Sc18Ge9F4 (space group Pmm2), F(i) migration, path: the easiest | ML-r²SCAN on a learned potential's paths | E_m 1.28 eV
PtBi (platinum monobismuthide) (space group P63/mmc), Pt(i) migration, path: the easiest | ML-r²SCAN on a learned potential's paths | E_m 1.01 eV
WSi2N4 (space group P-6m2), W(i) migration, ion charge: 1, path: the easiest | ML-r²SCAN on a learned potential's paths | E_m 1.53 eV
Y3BS6 (space group Cmc21), S migration by the vacancy mechanism, charge: -2, path: the easiest | ML-r²SCAN+rVV10 on a learned potential's paths | E_m 1.25 eV
Ca3P6S6N8 (space group P-3), vacancy-mediated Ca self-diffusion, ion charge: 2, path: the easiest | ML-HSE06 on a learned potential's paths | E_m 1.56 eV
Ba2NiThO6 (space group R-3m), vacancy-mediated Ba self-diffusion, ion charge: 2, path: the easiest | ML-r²SCAN on a learned potential's paths | E_m 2.24 eV
K2O (dipotassium oxide) (space group Fm-3m), vacancy-mediated K self-diffusion, ion charge: 1, path: the easiest | ML-r²SCAN on a learned potential's paths | E_m 0.22 eV
Cs2TeO4 (cesium tellurate) (space group I4/mmm), vacancy-mediated Cs self-diffusion, ion charge: 1, path: the easiest | ML-r²SCAN on a learned potential's paths | E_m 0.76 eV
Ba3SiO (space group Pnma), Ba(i) migration, ion charge: 2, path: the easiest | ML-HSE06 on a learned potential's paths | E_m 0.06 eV
Pr(HF)(AuF4)2F (space group P21/m), H(i) migration, ion charge: 1, path: the easiest | ML-HSE06 on a learned potential's paths | E_m 0.58 eV
YGaO3 (space group Pnma), vacancy-mediated O self-diffusion, ion charge: -2, path: the easiest | ML-r²SCAN on a learned potential's paths | E_m 0.58 eV
Ag2HgPuS4 (space group Pmn21), Ag(i) migration, ion charge: 1, path: the easiest | ML-r²SCAN on a learned potential's paths | E_m 0.09 eV
GdSiO3 (space group Pnma), Gd migration by the vacancy mechanism, charge: 3, path: the easiest | ML-r²SCAN+U on a learned potential's paths | E_m 3.48 eV
NaNb3O8 (sodium triniobate) (space group C2/c), Na(i) migration, ion charge: 1, path: the easiest | ML-r²SCAN on a learned potential's paths | E_m 0.65 eV
ZnAl2O4 (zinc aluminate) (space group Fd-3m), vacancy-mediated O self-diffusion, ion charge: -2, path: the easiest | ML-HSE06 on a learned potential's paths | E_m 1.40 eV
Li3Al15ReSi6 (space group C2), Al(i) migration, path: the easiest | ML-r²SCAN on a learned potential's paths | E_m 0.48 eV
Fe3Co4Sn3Ge7 (space group Immm), Sn migration by the vacancy mechanism, path: the easiest | ML-r²SCAN on a learned potential's paths | E_m 1.29 eV
Ni3N (nickel nitride) (space group Pm-3m), vacancy-mediated Ni self-diffusion, ion charge: 1, path: the easiest | ML-r²SCAN on a learned potential's paths | E_m 1.04 eV
YbPd2Ti3 (space group P6/mmm), Ti migration by the vacancy mechanism, path: the easiest | ML-r²SCAN on a learned potential's paths | E_m 0.79 eV
YIrH6 (space group P3221), Ir(i) migration, path: the easiest | ML-r²SCAN on a learned potential's paths | E_m 1.14 eV
GeSe (germanium monoselenide) (space group Pnma), vacancy-mediated Ge self-diffusion, ion charge: 2, path: the easiest | ML-HSE06 on a learned potential's paths | E_m 0.89 eV
Zr3NbC4 (space group R-3m), C(i) migration, path: the easiest | ML-r²SCAN on a learned potential's paths | E_m 0.68 eV
AgHgSeI3Br2 (space group P-1), Ag(i) migration, ion charge: 1, path: the easiest | ML-r²SCAN+rVV10 on a learned potential's paths | E_m 0.32 eV
NiSnO2 (space group R-3m), O(i) migration, path: the easiest | ML-r²SCAN+U on a learned potential's paths | E_m 0.88 eV
Bi2Se3 (bismuth(III) selenide) (space group Immm), vacancy-mediated Bi self-diffusion, ion charge: 3, path: the easiest | ML-HSE06 on a learned potential's paths | E_m 0.91 eV
Y6Ru5In (space group Cmmm), Ru migration by the interstitial mechanism, path: the easiest | ML-r²SCAN on a learned potential's paths | E_m 0.62 eV
Ta3Ga (space group Pm-3n), vacancy-mediated Ta self-diffusion, path: the easiest | ML-r²SCAN on a learned potential's paths | E_m 0.71 eV
BaS2 (barium disulfide) (space group I4/mcm), vacancy-mediated Ba self-diffusion, ion charge: 2, path: the easiest | ML-HSE06 on a learned potential's paths | E_m 0.89 eV
HfNbMo2 (space group Fm-3m), Nb(i) migration, path: the easiest | ML-r²SCAN on a learned potential's paths | E_m 0.26 eV
Sn3O3(PO4) (space group R3m), vacancy-mediated Sn self-diffusion, ion charge: 3, path: the easiest | ML-HSE06 on a learned potential's paths | E_m 1.12 eV
Y2MnO4 (space group P4/ncc), vacancy-mediated Mn self-diffusion, ion charge: 2, path: the easiest | ML-r²SCAN on a learned potential's paths | E_m 1.06 eV
VB (vanadium monoboride) (space group Pbcm), vacancy-mediated B self-diffusion, path: the easiest | ML-r²SCAN on a learned potential's paths | E_m 1.29 eV